Learned estimates of DFT results for real and hypothetical materials.

At the ML-r2SCAN+rVV10 level, the SiO2(110) (rutile structure)–Sr(111) interface (remark: this method failed a lab check) shows a work of separation of 1.8 J/m². At the ML-r²SCAN level, AgNaSb2Se4 (P2/c) shows a bulk modulus of 36 GPa. According to ML-r²SCAN, Sc4AuGa12 (Im-3m) has a shear modulus of 41 GPa. At the ML-r2SCAN with HSE06's shift level, amorphous Ta0.6Ge0.19Si0.13W0.08O2.38 (remark: a learned potential made the glass; this method failed a lab check) shows a predicted Tauc gap of 4.6 eV. At the ML-r2SCAN+rVV10 level, Cs6SrCl8 (R-3) shows a hole mass of 13 m_e. At the ML-r2SCAN+rVV10 level, the YAlO3(100) (orthorhombic perovskite structure)–TiN(001) interface (remark: this method failed a lab check) shows a work of separation of 1.3 J/m². At the ML model of a dielectric-dependent hybrid+SOC level, β-Ga2O3/β-AlGaO3 on β-Al1.25Ga0.75O3(−201) (remark: this method failed a lab check) shows an electron barrier from the first layer into the second of 0.9 eV. According to ML-r²SCAN, In3RbS5 (P2/m) (remark: without LO-TO splitting) has a highest zone-center phonon of 347 cm-1. According to ML-r2SCAN+rVV10 with HSE06 band edges, P-3m1 SrZn2As2(0001) on Pbcn CaB2O4(001) has a valence offset (film less substrate) of 3.9 eV. According to ML-r2SCAN with HSE06 band edges, a MgPd/AlP(001) stack (remark: this method failed a lab check) has an electron barrier of 0.7 eV. According to ML-r2SCAN+rVV10 with HSE06 band edges, InSe(0001) (P6_3/mmc)/hexagonal Si3N4(0001) has a valence offset (film less substrate) of -0.1 eV. At the ML model of the study of a defect (r2SCAN, against HSE06's band edges) level, a Mg_i center in stannite-type SnHgCu2S4 (remark: further charges may be stable) shows a defect's formation energy in mid-gap, under the growth that favours it of 2.0 eV.